Approximate values: calculated results with some random noise added.

The approximate DFT (r2SCAN) prediction for the top of the highest hop in which the guest moves of the Cl–vacancy pair moving on the O sublattice in trigonal lanthana (P3̄m1, hexagonal, +1 charge state) (remark: If the spin changes on the way, to 2 unpaired electrons, the barrier in r2SCAN could be as low as 2.40 eV; If the spin changes on the way, to 2 unpaired electrons, the barrier in HSE06 could be as low as 2.57 eV) is 2.1 eV.
Going by approximate DFT (r2SCAN), the unrelaxed work of separation for a-Al₂O₃ with a largely disordered LaTc metal gate, interfacial oxygen 4.5 nm⁻² (remark: a learned potential made the glass) should be about 2.8 J/m².
Modelling the (Ga_Ge–Si_Ge) defect complex in argutite (germania) with approximate hybrid DFT (HSE06), one finds that the binding energy (positive if they attract) (between neutral defects) is about -0.13 eV.
For a Σ13(134) grain boundary in Mo with O in hole 2, we find the approximate r2SCAN (VASP, on a learned potential's structure, mesh ang: 32) segregation energy per defect to be -2.7 eV.
Within the approximate hybrid DFT (HSE06) approximation, the binding energy (positive if they attract) (B_Al(+1) + Hf_Al(+1) → B_Al–Hf_Al(+2)) for the (B_Al–Hf_Al) defect complex in aluminum nitride takes the value about 0.20 eV.
Approximate DFT (r2SCAN) puts the lowest energy found relative to the nearest pair (charge -2, 4.7 Å apart) for the (Be_Ga–C_As) defect complex in gallium arsenide at -0.24 eV.
In the approximate r2SCAN+rVV10 with HSE06 band edges description of cubic ZrO₂(111) contacted by TaC(100) (remark: this method failed a lab check: a barrier's change between two metals on one substrate), the electron barrier is about 1.1 eV.
The predicted binding energy (positive if they attract) (N_Si(+1) + v_Si(0) → N_Si–v_Si(+1)) for the (N_Si–V_Si) defect complex in silicon, using approximate DFT (r2SCAN), is about 2.5 eV.
Going by approximate r2SCAN+rVV10 with HSE06 band edges, the conduction offset (film less substrate) for BaSiN₂(010)/La₂Zr₂O₇(110) should be about 1.55 eV.
Going by approximate DFT (r2SCAN), the unrelaxed work of separation for a-Al₂O₃ with a Zr₃Mo metal gate (remark: a learned potential made the glass) should be about 3.2 J/m².
The entry for the (Cl_O–Nb_Zr) defect complex in monoclinic zirconium dioxide records the approximate DFT (r2SCAN) transition level above valence band (0/-1) as about 4.78 eV.
